Estimated by a model fitted to DFT

compound & space group & case & method & complex binding energy (C$_{\mathrm{i}}^{4+}$ + Co$_{\mathrm{i}}^{2+}$ -> (C$_{\mathrm{i}}$-Co$_{\mathrm{i}}$)$^{6+}$, energy cost of separating the pair) [eV] \\
\hline
o-hafnium oxide & No. 29 & carbon–cobalt defect pair (C$_{\mathrm{i}}$–Co$_{\mathrm{i}}$) & ML-predicted HSE06 hybrid DFT & -1.28 \\